Neural-network predictions for known or invented materials (not first-principles results):

Task: estimate the ML-r2SCAN shifted to the HSE06 gap result for Hg3TeS2 [C2].
Answer: 589 nm absorption coefficient due to k-conserving transitions 3 per μm

Task: estimate the ML-r2SCAN shifted to the HSE06 gap result for Ba2Ag5BiS6 [C2/m].
Answer: 589 nm absorption coefficient due to k-conserving transitions 0 per μm

Q: What does ML-r2SCAN+rVV10 shifted to the HSE06 gap give for C8H8EuZrO9 [P-1]?
A: The 589 nm absorption coefficient due to k-conserving transitions is 0 per μm.

Task: estimate the ML-r2SCAN+U shifted to the HSE06 gap result for Zn3MgMn4O12 [Im-3].
Answer: 589 nm absorption coefficient due to k-conserving transitions 0 per μm